Machine-learning estimates.

* hexagonal ordered MgSe₀.₅S₀.₅ (space group P-6m2): ML-r2SCAN+rVV10, without spin-orbit coupling, over all directions average electron effective mass 0.37 m_0
* triclinic ScGeNbO₆ (space group P-1): ML-r2SCAN+rVV10 average electron effective mass 2.15 m_0
* rhombohedral Cu₇Co₆ScO₁₄ (space group R-3): ML-r2SCAN+U average electron effective mass 1.44 m_0
* tetragonal LiSr₂MnN₂ (space group P4₂/mnm): ML-r2SCAN average electron effective mass 0.95 m_0
* triclinic C₁₄H₁₈N₄Se₂ (space group P-1): ML-r2SCAN+rVV10 average electron effective mass 3.6 m_0
* rhombohedral Ag₂GeTeO₆ (space group R3): ML-r2SCAN average electron effective mass 0.29 m_0
* triclinic C₁₃H₁₁GeO₂ (space group P-1): ML-r2SCAN+rVV10 average electron effective mass 5.3 m_0
* tetragonal La₂Pt₂S₅ (space group P4₂/m): ML-r2SCAN average electron effective mass 0.67 m_0
* tetragonal BaB₂MgO₅ (space group I4/mcm): ML-r2SCAN average electron effective mass 0.56 m_0
* triclinic Ba₂CuMn(P₂O₇)₂ (space group P1): ML-r2SCAN+U average electron effective mass 15.3 m_0
* triclinic C₄H₆N₂O₄Mo (space group P-1): ML-r2SCAN+rVV10 average electron effective mass 7.6 m_0
* LaHfNbO6 (space group P-31c): ML-r2SCAN average electron effective mass 4.4 m_0
* orthorhombic Na₂AsOCl₅ (space group Imm2): ML-r2SCAN average electron effective mass 0.94 m_0
* triclinic Sr₃WO₆ (space group P1): ML-r2SCAN average electron effective mass 1.82 m_0
* Sc4ZrO4Se4 (space group C2/m): ML-r2SCAN average electron effective mass 0.56 m_0
* orthorhombic Tl₂S₃ (space group Pmmm): ML-r2SCAN+rVV10 average electron effective mass 0.31 m_0